Machine-learning estimates, not calculations

estimated r2SCAN+rVV10 predicts that a hexagonal Ta3AlC2(0001)/6H SiC(0001)B junction (remark: this method failed a lab check: work of separation) has a work of separation of 5.6 J/m². estimated r2SCAN+rVV10 predicts that a cubic Ag2O(110)/hexagonal GaN(10-10) junction has a work of separation of 1.8 J/m². estimated r2SCAN+rVV10 gives an orthorhombic YSi(111)/hexagonal Hf(0001) junction a work of separation of 3 J/m². estimated r2SCAN+rVV10 gives a cubic RuAl(100)/hexagonal BN(0001) junction (remark: this method failed a lab check: work of separation) a work of separation of 1.5 J/m². estimated r2SCAN+rVV10 predicts that a tetragonal Mn2Au(001)/hexagonal CdSe(11-20) junction (remark: this method failed a lab check: work of separation) has a work of separation of 1.4 J/m². estimated r2SCAN+rVV10 predicts that Sr(001) bonded to graphite-type C(0001) (remark: this method failed its lab check) has a work of separation of 0.7 J/m². estimated r2SCAN+rVV10 predicts that a tetragonal Ta2Se(001)/orthorhombic CrSBr(001) junction (remark: this method failed a lab check: work of separation) has a work of separation of 0.3 J/m². estimated r2SCAN+rVV10 predicts that Fm-3m TiN(100) on Cmcm CaAg(001) has a work of separation of 1.1 J/m². estimated r2SCAN+rVV10 predicts that a cubic Laves phase YRh2(110)/cubic pyrochlore Ca2Nb2O7(110) junction (remark: this method failed a lab check: work of separation) has a work of separation of 1.3 J/m². estimated r2SCAN+rVV10 gives a hexagonal Nb5N6(10-10)/orthorhombic Ta3I7(001) junction (remark: this method failed a lab check: work of separation) a work of separation of 0.9 J/m². estimated r2SCAN+rVV10 gives F-43m ZnS(110) on P-43m Cu3TaS4(110) a work of separation of 0.8 J/m². estimated r2SCAN+rVV10 predicts that I41/amd Zr9S2(001) on I4/mmm WSi2(001) has a work of separation of 4.2 J/m².